These calculated values have been blurred a little, so none is exact

α-quartz SiO2, Ga substituting for Si next to a single C atom replacing O | approximate HSE06 (remark: C_O–Ga_Si(+1) has rearranged away from the named sites; C_O–Ga_Si can rearrange into a lower defect) | pair binding energy for a Fermi level at mid-gap 0.48 eV
bulk 2H-MoS2, Cl on the S sublattice with N occupying one S site as its nearest neighbour | approximate HSE06 | binding energy of the complex formed via Cl_S(+1) + N_S(-1) → Cl_S–N_S(0) 0.66 eV
β-Ga2O3, Mo at a Ga site | approximate HSE06 | thermodynamic +3/+2 level above the valence band 1.18 eV
monoclinic ZrO2 [P21/c], nearest-neighbor pair of a Ge atom occupying a Zr site and substitutional Ca on the Zr sublattice | approximate HSE06 | ε(-2/-4) referenced to the valence band edge 4.53 eV
3C-SiC, complex of a vacancy left by a missing Si atom and substitutional O on the C site at nearest-neighbour separation | approximate HSE06 (remark: v_Si can rearrange into a lower defect) | binding energy (positive if they attract) (between neutral defects) 5.2 eV
c-Si, substitutional Zn on the Si site in the first coordination shell of Se substituting for Si | approximate HSE06 (remark: at or just beyond a band edge in HSE06) | position of the 0/-1 level above the VBM 1.63 eV
wurtzite GaN, F on N's site next to Si on Ga's site | approximate HSE06 | binding energy for E_F pinned at mid-gap -1.17 eV
Ag [Fm-3m], Sn substituting Ag and migrating via a Ag vacancy, fcc | approximate r2SCAN | migration barrier (in all three dimensions) 0.79 eV